The numbers that follow are not calculations or measurements: all are machine-learned estimates of what the specified method would give. Some random noise has been added.

For the segregation energy (energy change on moving the dopant from inside the semiconductor to its most stable interface site) of an interface between Cr and Si(111) containing Te occupying one Si site (remark: an idealized interface), surrogate r2SCAN yields -1.9 eV.
Note that the surrogate r2SCAN+rVV10 work of separation (relaxed, with the impurity staying on whichever surface gives the lower energy) for Nb(110) in contact with SrO-ended cubic perovskite-type SrTiO3(001) across an interface containing N at a dose of 5.9e14 cm^-2 (remark: this method failed a lab check: a work of adhesion's change between two substrates) is 1.4 J/m².
If you need the defect-pair binding energy (all species neutral, positive for attraction) for the nearest-neighbour pair of one Cu atom in an interstitial position and a single Hf atom replacing La in rhombohedral LaAlO3, surrogate HSE06 gives 2.23 eV.
In this work, the complex binding energy (sum of the two neutral formation energies minus that of the neutral pair) for a single F interstitial adjacent to Al substituting for Zn in zinc-blende ZnTe at the surrogate HSE06 level is about 3.2 eV.
The complex binding energy (sum of the two neutral formation energies minus that of the neutral pair) obtained with surrogate HSE06 for one Pd atom in an interstitial position in the first coordination shell of the Bi_Si substitutional defect in SiGe, ordered as zinc blende (the real alloy is random) is 0.4 eV.
Applied to a single S interstitial with H occupying one O site as its nearest neighbour in ZrSiO4 (I41/amd), surrogate HSE06 gives the binding energy (drop in energy from two distant neutral defects to one neutral pair) as about 3.4 eV.
Our surrogate HSE06 estimate of the defect-defect binding energy for the Zr_Si substitutional defect and interstitial Sc on neighbouring sites in Si (Fd-3m) (remark: all defects neutral) is about 1.7 eV.
The surrogate r2SCAN+rVV10 data give the relaxed interfacial work of separation for the Sn(100)/zircon-type ZrSiO4(100) boundary decorated with O at a dose of 5.1e14 cm^-2 (remark: this method failed a lab check: a work of adhesion's change between two substrates) as about 1.4 J/m2.
In this work, the work of separation (relaxed separated slabs minus the joined interface, per unit area, with the impurity on its preferred side) for the Cu(111)/MgF2(100) (rutile structure) stack with 1.3e15 atoms/cm² of S between the layers (remark: this method failed a lab check: a work of adhesion's change between two substrates) at the surrogate r2SCAN+rVV10 level is about 0.5 J/m².
The surrogate r2SCAN number for the interfacial segregation energy (energy at the preferred interface site, taking the semiconductor interior as zero) of Sc (hcp) on Ge(001) with an interstitial Zr atom at the interface (remark: an idealized interface) is -1.24 eV.
In the case of Ag substituting for Mo paired with substitutional Bi on the Mo site at nearest-neighbour distance in monolayer MoSe2, the pair binding strength (energy by which the neutral pair lies below its separate neutral constituents) from surrogate HSE06 is 1.1 eV.
For the work of separation (relaxed separated slabs minus the joined interface, per unit area, with the impurity on its preferred side) of the Ir(111)/ZnAl2O4(001) (spinel structure) stack with an amount of S equivalent to 0.57 ML between the layers (remark: this method failed a lab check: a work of adhesion's change between two substrates), surrogate r2SCAN+rVV10 yields 0.38 J/m2.
Surrogate HSE06 incremental interstitial binding energy for a single In4V defect in Si (Fd-3m) with a single Zr interstitial attached (remark: all defects neutral): 1.09 eV.
For reference, the surrogate r2SCAN interfacial dopant segregation energy for Al on a host lattice site located at the Si(001)/Nb2Se boundary (remark: an idealized interface) is -2.0 eV.
Result for the Sn(100)/ζ-Fe2N-type W2C(111) boundary decorated with F at 6.1 atoms per nm² (remark: this method has passed no lab check, and failed one on pairs that react), surrogate r2SCAN+rVV10 level, relaxed separation work (lower of the values for leaving the impurity on the film or on the substrate): about 0.7 J/m2.
Note that the surrogate HSE06 neutral binding energy (referenced to the two isolated neutral defects, positive if pairing is favoured) for the first-neighbour pair formed by substitutional As on the Al site and N at a site normally held by O in θ-Al2O3 is about 5.1 eV.
Method: surrogate r2SCAN+rVV10; property: relaxed film-substrate work of separation; structure: a film of Ru(0001) on anti-CdI2-type Ta2C(01-12) with F at 3.3 atoms per nm² at the interface (remark: this method has passed no lab check, and failed one on pairs that react); value: about 3.1 J/m2.
